Rough figures, taken from calculations and perturbed at random

Task: estimate the approximate HSE06 result for an empty O lattice site adjacent to a vacancy on the O sublattice in InGaZnO4 (P2/m) (an ordered alloy).
Answer: binding energy (attraction positive) for v_O(0) + v_O(0) → v_O–v_O(0) 0.24 eV

Q: What does approximate r2SCAN give for P_Ge–V_Ge pair in charge state -1 in Ge (Fd-3m) (diamond-cubic) (remark: At the lowest form or the saddle a carrier is only weakly bound, and spreads over much of the supercell)?
A: The kinetic barrier to long-range diffusion (in all three dimensions) is 1.5 eV.

Q: What does approximate HSE06 give for Sc on Al's site next to Sc on Al's site in wurtzite AlN?
A: The 0/-1 thermodynamic level (from VBM) is 5.27 eV.

Task: estimate the approximate HSE06 result for a nearest-neighbor pair of W replacing a Hf atom and S substituting for O in monoclinic HfO2 (remark: S_O–W_Hf(+6) may not be converged; the host may rearrange around S_O–W_Hf(+6); a level of S_O–W_Hf may be missing).
Answer: binding energy (positive if they attract) (S_O(+4) + W_Hf(+2) → S_O–W_Hf(+6)) -1.26 eV

Task: estimate the approximate HSE06 result for a single F interstitial with the C_i defect as its nearest neighbour in 4H-SiC (remark: the host may rearrange around C_i–F_i(+1); the host may rearrange around C_i–F_i(0)).
Answer: energy of the +1/0 transition below the conduction band bottom 1.26 eV

Q: What does approximate HSE06 give for a nearest-neighbor pair of a Zn_Ga substitution and Ti substituting for Ga in β-Ga2O3?
A: The +1/0 transition level relative to the CBM (downward) is 3.84 eV.

Task: estimate the approximate HSE06 result for Mg occupying one Hf site and Sr on the Hf sublattice side by side in HfZrO4 (Pc) (an ordered alloy) (remark: the host may rearrange around Mg_Hf–Sr_Hf(+2); the host may rearrange around Mg_Hf(+1); a lower state of Mg_Hf(+1) may be missing; the host may rearrange around Sr_Hf(+1)).
Answer: binding energy (positive if they attract) (Mg_Hf(+1) + Sr_Hf(+1) → Mg_Hf–Sr_Hf(+2)) 1.33 eV

Q: What does approximate r2SCAN give for the interstitial Mn atom in charge state 0 in silicon (unpaired electrons: 3) (remark: The lowest form's or the saddle's largest moves, in the smaller cell and then in HSE06, add up to over 0.8 Å, so HSE06's value is less sure)?
A: The migration barrier (in all three dimensions) is 0.41 eV.

Task: estimate the approximate HSE06 result for substitutional O on the N sublattice beside a Mg_B substitution in BN (F-43m) (remark: at or just beyond a band edge in HSE06).
Answer: transition level above valence band (0/-2) 5.89 eV

Q: What does approximate HSE06 give for Cl on O's site next to a vacancy of O in sapphire (Al2O3)?
A: The binding energy (attraction positive) for Cl_O(+1) + v_O(-1) → Cl_O–v_O(0) is 1.48 eV.

Task: estimate the approximate r2SCAN result for diffusing La interstitials in charge state +3 in GaP (F-43m) (zinc-blende).
Answer: migration barrier (in all three dimensions) 0.74 eV

Task: estimate the approximate HSE06 result for the V_Zr-H_i pair in monoclinic ZrO2 (remark: the host may rearrange around v_Zr–H_i(0)).
Answer: thermodynamic 0/-3 level above the valence band 1.89 eV

Task: estimate the approximate HSE06 result for a H_i interstitial beside P in place of one Si atom in orthorhombic Si2N2O.
Answer: E(0/-2) − E_VBM 5.47 eV

Task: estimate the approximate HSE06 result for a complex of an arsenic vacancy and a vacancy on the boron site in zinc-blende BAs (remark: v_As–v_B(-1) can rearrange into a lower defect; v_As–v_B can rearrange into a lower defect; v_As(0) can rearrange into a lower defect).
Answer: binding energy of the complex formed via v_As(0) + v_B(-1) → v_As–v_B(-1) 2.85 eV

Task: estimate the approximate HSE06 result for cadmium substituting for gallium beside a calcium atom occupying a gallium site in wurtzite GaN.
Answer: ε(-1/-2) above the valence band maximum 1.54 eV

Task: estimate the approximate HSE06 result for Hf at a Si site paired with an O_N substitution in β-Si3N4 (remark: some electrons of Hf_Si(-2) may be the host's own; the host may rearrange around O_N(-1)).
Answer: pair binding energy (Hf_Si(-2) + O_N(-1) → Hf_Si–O_N(-3)) 1.61 eV

Q: What does approximate HSE06 give for P on In's site next to Sn on In's site in ZB InP?
A: The complex binding energy, P_In(0) + Sn_In(+1) → P_In–Sn_In(+1) is 0.46 eV.